Estimates for ideal, clean interfaces

At the surrogate r2SCAN+rVV10 level, the cubic BP(110)/rhombohedral B6As(10-11) interface shows a work of separation of 3.5 J/m².
According to surrogate r2SCAN+rVV10, the hexagonal Ta2GaC(0001)/rhombohedral KErS2(0001) interface (remark: this method failed a lab check: work of separation) has a work of separation of 0.5 J/m².
At the surrogate r2SCAN+rVV10 level, the hexagonal NiSb(0001)/cubic TbHg(111) interface shows a work of separation of 3 J/m².
According to surrogate r2SCAN+rVV10, the NaCl-type TbTe(100)/tetragonal AuI(001) interface (remark: this method failed a lab check: work of separation) has a work of separation of 0.6 J/m².
At the surrogate r2SCAN+rVV10 level, Al(001) on Ti-ended Ti2SC(0001) (211 MAX structure) (remark: this method has passed no lab check, and failed one on pairs that react) shows a work of separation of 3.9 J/m².
According to surrogate r2SCAN+rVV10, P63/mcm Y5Si3(0001) on R-3m GaGeTe(0001) (remark: this method failed a lab check: work of separation) has a work of separation of 1.2 J/m².
According to surrogate r2SCAN+rVV10, the L12 NbRh3(111)/1T-PdTe2(0001) interface has a work of separation of 2.4 J/m².
At the surrogate r2SCAN+rVV10 level, the hexagonal Mo2GaC(0001)/tetragonal ZnP2(001) interface (remark: this method failed a lab check: work of separation) shows a work of separation of 2.8 J/m².